Learned estimates of DFT results for known or invented materials (not first-principles results)

When amorphous S61Zn29Se10 oxide is calculated with ML-r²SCAN+rVV10 (remark: a learned potential made the glass), the formation energy is -1.73 eV/atom.

We ran ML-r²SCAN+rVV10 on melt-quenched amorphous In2O3-ZnO-SnO2-PbO (27.2 mol% SnO2, 22.5 mol% PbO and 18.3 mol% In2O3, balance ZnO) (remark: a learned potential made the glass) and found that its formation energy is -1.71 eV/atom.